Machine-learning estimates, not calculations

When Y migration by the vacancy mechanism in ZnO (P63mc) (wurtzite, on Zn's site, paired with a vacancy of Zn, charge -1) is calculated with surrogate r²SCAN, the migration barrier is 1.31 eV.
When a pair made of a zinc-on-gallium substitution and the potassium interstitial in beta-gallium oxide is calculated with estimated HSE, the binding energy (positive if they attract) (Fermi level at mid-gap) is 0.73 eV.
When a pair made of a scandium-on-tin substitution and a missing oxygen atom in romarchite (tin monoxide) is calculated with ML-predicted HSE, the binding energy (positive if they attract) (Sc_Sn(+1) + v_O(0) → Sc_Sn–v_O(+1)) is 0.5 eV.
When a pair made of a substitutional nitrogen dopant and a substitutional antimony dopant in C (carbon) (Fd3̄m, no. 227) is calculated with ML-predicted HSE, the binding energy (positive if they attract) (N_C(+1) + Sb_C(+1) → N_C–Sb_C(+2)) is -0.23 eV.
When palladium diffusing interstitially in zinc blende boron arsenide (neutral charge state) is calculated with ML-predicted r²SCAN, the migration barrier is 1.13 eV.
We ran surrogate HSE on Be on In's site next to interstitial Cu in bixbyite In2O3 (Ia-3) and found that its binding energy (positive if they attract) (Fermi level at the host's own trapped hole's level) is 0.77 eV.
When F on O's site next to Si on O's site in HfZrO4 (Pc) (an ordered alloy) is calculated with surrogate HSE, the binding energy (positive if they attract) (F_O(+1) + Si_O(0) → F_O–Si_O(+1)) is 0.33 eV.
When a pair made of a germanium-on-scandium substitution and a nitrogen-on-oxygen substitution in C-type scandium oxide is calculated with ML-estimated HSE (remark: shallow levels aren't counted), the transition level above valence band (+3/+2) is 1.61 eV.
When N on S's site next to a vacancy of S in 2H-MoS2 (P63/mmc) is calculated with ML-predicted HSE, the binding energy (positive if they attract) (N_S(0) + v_S(0) + h⁺ → N_S–v_S(+1)) is 0.76 eV.
When a pair made of a magnesium-on-hafnium substitution and the cobalt interstitial in monoclinic hafnium oxide (P2₁/c, no. 14) is calculated with ML-estimated HSE, the binding energy (positive if they attract) (Mg_Hf(-2) + Co_i(+2) → Mg_Hf–Co_i(0)) is 1.8 eV.
We ran estimated r²SCAN on scandium diffusing interstitially in β-silicon nitride (1+ charge state) and found that its migration barrier is 0.4 eV.
We ran ML-estimated r²SCAN on vacancy-assisted diffusion of substitutional nitrogen on carbon sites in 3C-silicon carbide (1- charge state) and found that its migration barrier is 3.8 eV.
We ran surrogate HSE on N on O's site next to interstitial Li in rutile SnO2 (P42/mnm) and found that its binding energy (positive if they attract) (N_O(0) + Li_i(+1) → N_O–Li_i(+1)) is 0.01 eV.
When a vacancy of O next to interstitial Mn in rutile TiO2 (P42/mnm) is calculated with surrogate HSE (remark: shallow levels aren't counted), the transition level above valence band (+2/+1) is 3 eV.
When N on O's site next to interstitial C in α-quartz SiO2 (P3221) is calculated with estimated HSE, the binding energy (positive if they attract) (Fermi level at mid-gap) is 3.52 eV.
When gallium diffusing interstitially in rhombohedral lithium tantalate (3+ charge state) is calculated with surrogate HSE, the migration barrier is 1.89 eV.